# Values estimated by a neural network

IrCuGeSe3(100) (space group P2221); ML-r²SCAN; ionization potential 5.02 eV
rubidium gallium oxide (RbGaO2) (space group P41212), (100) facet; ML-r2SCAN+rVV10; ionization potential 4.41 eV
junction between GaAs and GaAs1−xPx (x = 0.125), (110) orientation, at the in-plane lattice constant of Ge; ML-HSE06 with spin–orbit coupling (remark: this method failed a lab check); electron barrier from the first layer into the second 0.04 eV
ZrH2(101) (I4/mmm) on Ca3SiO(110) (Pnma); ML-r2SCAN+rVV10 (remark: this method failed a lab check); work of separation 1.05 J/m²
ZnS0.625Te0.375/In0.125Al0.375Ga0.5As on Al0.0625Ga0.9375As(001); ML-HSE06 with spin–orbit coupling (remark: this method failed a lab check); hole barrier from the first layer into the second -0.33 eV
RaMnTeS (space group P-1); ML-r²SCAN; mean electron effective mass 1.29 electron masses
indium hafnium tantalum oxide (InHfTaO6) (space group P42nm); ML-r²SCAN; mean electron effective mass 1.23 electron masses
Sr2Ca9SnPb3S17 (space group P21212); ML-r²SCAN; electronic permittivity by r2SCAN 6.56
Cd6Hg4Ge5S20 (space group Pm); ML-r2SCAN+rVV10; mean electron effective mass 0.228 electron masses
rubidium niobium oxide (RbNbO3) (space group R-3), hydrogen interstitial; an ML model of the study of a defect (r2SCAN, against HSE06's band edges, with one trapped carrier's self-interaction removed) (remark: further charges may be stable); defect's formation energy in mid-gap, under the growth that favours it 0.46 eV
a-La17.7Zr17.3P1.1O63.9; ML-r2SCAN+rVV10 (remark: a learned potential made the glass); formation energy -3.71 eV/atom
Ca6Mg12Ni3Ir2Pd (space group P4/mmm); ML-r²SCAN; plasma frequency 3.52 eV